SiO2 (I-42d), C on O's site by ML-r²SCAN with HSE06 band edges (remark: further charges may be stable) → transition level above valence band (0/-1) 5.49 eV
monoclinic WO(P2O7) (C2/m), niobium substitutional on tungsten (NbW) by ML-HSE06 hybrid DFT (remark: further charges may be stable) → transition level above valence band (0/-1) 1.15 eV